Estimated by a model fitted to DFT

Task: estimate the ML-estimated r²SCAN+rVV10 result for a film of α-W (110) on MgF₂ (100) (remark: this method failed a lab check: work of separation).
Answer: work of separation 0.79 J/m²

Q: What does ML-estimated r²SCAN+rVV10 give for Fd-3m YNi2(110) on Cmcm CaPtO3(110) (remark: this method failed a lab check: work of separation)?
A: The work of separation is 4.91 J/m².

Q: What does ML-estimated r²SCAN+rVV10 give for a film of Ga (100) on NbC (100)?
A: The work of separation is 1.28 J/m².

Task: estimate the ML-estimated r²SCAN+rVV10 result for Ccce AuSn4(010) on Fd-3m NdPt2(111).
Answer: work of separation 2.49 J/m²

Q: What does ML-estimated r²SCAN+rVV10 give for Pm-3m Ni3Si(110) on P-31m Ta2N(10-10)?
A: The work of separation is 4.31 J/m².

Q: What does ML-estimated r²SCAN+rVV10 give for a film of BaPd (010) on NaI (100) (remark: this method failed a lab check: work of separation)?
A: The work of separation is 0.42 J/m².

Q: What does ML-estimated r²SCAN+rVV10 give for Cu₃Au (111) on top of BaF₂ (111) (remark: this method failed a lab check: a work of adhesion's change between two substrates)?
A: The work of separation is 0.5 J/m².

Q: What does ML-estimated r²SCAN+rVV10 give for a film of LaSeF (101̄0) on SrN₆ (011)?
A: The work of separation is 0.46 J/m².

Q: What does ML-estimated r²SCAN+rVV10 give for a film of V₃Ge (100) on NbAs (001)?
A: The work of separation is 4.93 J/m².

Task: estimate the ML-estimated r²SCAN+rVV10 result for a film of Pr₂O₂Te (101) on TiO₂ (110) (P4₂/mnm).
Answer: work of separation 0.98 J/m²

Task: estimate the ML-estimated r²SCAN+rVV10 result for Rh (111) on top of zinc blende-structured BN (110) (remark: this method failed its lab check).
Answer: work of separation 2.09 J/m²

Task: estimate the ML-estimated r²SCAN+rVV10 result for Ta (110) on top of TiB (210) (remark: this method has passed no lab check, and failed one on pairs that react).
Answer: work of separation 4.68 J/m²